1. Ra6SbAs2 in No. 12: ML-r2SCAN+D4 estimated band gap Eg 0.00 eV
2. HfIr2 in No. 63: ML-r2SCAN estimated band gap Eg 0.00 eV
3. Sr9P4S15 in R3m: ML-r2SCAN and r2SCAN+rVV10 low-frequency dielectric constant 9.8
4. amorphous Ti0.7Ga0.3O1.85/gallium nitride interface: ML-r2SCAN with hybrid band edges (remark: a learned potential made the glass; this method failed a lab check) conduction band offset (barrier for electrons) 0.92 eV
5. Hg0.5Zn0.0625Cd0.4375Se0.4375Te0.5625/InSb0.25P0.75 heterojunction, strained to GaSb (001): ML-HSE06 + SOC (remark: this method failed a lab check) ΔEc (InP0.75Sb0.25 relative to Hg0.5Zn0.0625Cd0.4375Se0.4375Te0.5625) 0.26 eV
6. amorphous Si74Mo17Y9 oxynitride with 35% N: ML-r2SCAN (remark: a learned potential made the glass) estimated Eg (with band tails) 2.26 eV
7. CuSCN in No. 160, point defect H_i: ML-HSE06 (remark: further charges may be stable) E(1−/0) - E_VBM 1.03 eV
8. YPtZnAl2 in No. 107: ML-r2SCAN B0 109 GPa
9. BeSiAsP in No. 9, point defect C_P: ML-r2SCAN with HSE06 band edges (remark: further charges may be stable) E(1−/0) - E_VBM 0.05 eV
10. R-3m Ba3Nb2O8(01-15) on Pnnm CaBr2(110): ML-r2SCAN+rVV10 with HSE06 band edges ΔEv (Ba3Nb2O8 relative to CaBr2) -0.48 eV
11. amorphous Zr32As47Se21: ML-r2SCAN (remark: a learned potential made the glass) zero-frequency dielectric constant 21.1
12. indium fluoride (10-11) (R-3c)/SrPdF6 (10-11) (R-3), coincidence cell 3: ML-r2SCAN+rVV10 with HSE06 band edges ΔEv (InF3 relative to SrPdF6) -1.22 eV
13. KLiSc2Te4 in Cmcm: ML-r2SCAN low-frequency dielectric constant 19.7
14. DySbSe3 in No. 10: ML-rev-vdW-DF2 E_form -1.07 eV/atom
15. Cs4Rb8AgAu2Br9 in No. 2, point defect V_Br⁰, Br-rich regime: ML-r2SCANh ΔEf 4.12 eV
16. FeCo6Zn(11-20) slab in No. 187: ML-PBEsol E_vac − EF 4.54 eV
17. glassy 81ZnO–19Al2O3 (mol%): ML-r2SCAN+rVV10 (remark: a learned potential made the glass) Young's modulus 99 GPa
18. CoY6Ni2(100) slab in No. 71: ML-r2SCAN surface energy per unit area 1.09 J/m²
19. BaCa3Mn2S2O12(001) slab in No. 2: ML-r2SCAN IP 3.79 eV
20. C20H31N8O11V3Zn2 in No. 1: ML-r2SCAN+rVV10 estimated band gap Eg 2.63 eV
21. ZnMoC2 in No. 160: ML-r2SCAN shear modulus 98 GPa
22. ErSbO4 in No. 12, temperature: 300 K: ML-r2SCAN lattice contribution to thermal conductivity in the isotopically pure limit 10.3 W/m-K
23. BiAlO3 in No. 54: ML-r2SCAN high-frequency dielectric constant ε∞ 4.34
24. Pd6SnBi(001) slab in No. 25: ML-RPBE adsorption energy of atomic hydrogen at the GGA-RPBE level -0.31 eV